Surrogate-model predictions

Formula & Symmetry & System & Theory & Surface energy [J/m2] \\
\hline
orthorhombic GaY4N5 & Cmcm, no. 63 & (001) surface plane & ML-DFT (r2SCAN) & 1.2 \\
Li2Cd3GeS3Se3 & P1 & (010) surface & ML-DFT (r2SCAN) & 0.4 \\
Dy3Cd5 & Cmmm & (110) surface & ML-DFT (r2SCAN) & 1.1 \\
Ni6Si2P & P-62m & (10-10) surface & ML-DFT (r2SCAN) & 2.0 \\
monoclinic In7Mg10Ba7O6 & C2/m, no. 12 & (110) surface plane & ML-DFT (r2SCAN) & 0.7 \\
monoclinic LaCs3P2S8 & P21, no. 4 & (100) surface plane & ML-DFT (r2SCAN) & 0.2 \\
cubic TaAlCaSrO6 & F-43m, no. 216 & (110) surface plane & ML-DFT (r2SCAN) & 1.6 \\
monoclinic CdSc4SiTa6O24 & C2, no. 5 & (10-1) surface plane & ML-DFT (r2SCAN) & 1.2 \\